A fitted model's guesses for known or invented materials (not first-principles results):

At the ML-r2SCAN level, a neutral Ga-site vacancy in Ba<sub>6</sub>Ga<sub>5</sub>C (barium gallium carbide) (R-3c) (Ga-rich conditions) shows an E<sub>form</sub> of 1.26 eV.

At the ML-r2SCAN level, a neutral O-site vacancy in K<sub>2</sub>MoO<sub>4</sub> (potassium molybdenum oxide) (Fd-3m) (O-rich conditions) shows an E<sub>form</sub> of 5.10 eV.

According to ML-r2SCAN, a neutral N-site vacancy in CaN<sub>2</sub>Si (R32) (N-rich conditions) has an E<sub>form</sub> of 4.77 eV.

According to ML-r²SCAN+rVV10, a neutral Te-site vacancy in ZnCdTe<sub>2</sub> (zinc cadmium telluride) (Pmc2<sub>1</sub>) (Te-rich conditions) has an E<sub>form</sub> of 2.77 eV.